Predictions of a model fitted to DFT:

When the (010) face of TaBa<sub>2</sub>N<sub>3</sub> [No. 64] is calculated with ML-r2SCAN, the ionisation energy is 2.17 eV.
We ran ML-r2SCAN on the (100) surface of Sr2LaPu2Cu2AsSe7 [C2] and found that its ionisation energy is 4.45 eV.
When the (102) face of ZnNa<sub>2</sub>SiTe<sub>4</sub> [No. 121] is calculated with ML-r²SCAN+rVV10, the ionisation energy is 4.71 eV.
When the (001) face of Tl<sub>2</sub>LiSbS<sub>4</sub> [No. 4] is calculated with ML-r²SCAN+rVV10, the ionisation energy is 5.54 eV.
When the (0001) face of TiSi<sub>2</sub>N<sub>4</sub> [No. 164] is calculated with ML-r²SCAN+rVV10, the ionisation energy is 6.31 eV.
When the (40-1) face of AlBeF<sub>5</sub> [No. 15] is calculated with ML-r2SCAN, the ionisation energy is 9.90 eV.
When the (110) face of HgAs<sub>2</sub> [No. 33] is calculated with ML-r2SCAN, the ionisation energy is 4.82 eV.
When the (20-1) face of LaCs<sub>3</sub>Sb<sub>2</sub>Te<sub>6</sub> [No. 12] is calculated with ML-r²SCAN+rVV10, the ionisation energy is 3.95 eV.
We ran ML-r²SCAN+rVV10 on a (01$\bar{1}$2)-oriented surface of rhombohedral F7 Hf1 Nb1 O3 [#146] and found that its ionisation energy is 9.04 eV.
When the (001) face of CrSeI [No. 59] is calculated with ML-r²SCAN+rVV10, the ionisation energy is 5.75 eV.
We ran ML-r2SCAN on the (110) surface of SrSe3O8 [P42/m] and found that its ionisation energy is 6.22 eV.
We ran ML-r²SCAN+rVV10 on the (001) face of CrSeCl [No. 88] and found that its ionisation energy is 6.37 eV.
We ran ML-r2SCAN on the (010) face of RhSiTe [No. 14] and found that its ionisation energy is 5.22 eV.
When the (010) face of Al<sub>27</sub>As<sub>26</sub>N [No. 8] is calculated with ML-r2SCAN, the ionisation energy is 5.58 eV.
We ran ML-r2SCAN on the (01-12) face of ZnBaO<sub>2</sub> [No. 152] and found that its ionisation energy is 4.49 eV.
When a (101)-oriented surface of monoclinic Al1 O7 Si2 Sm1 [#14] is calculated with ML-r2SCAN (remark: 4f levels left out), the ionisation energy is 6.99 eV.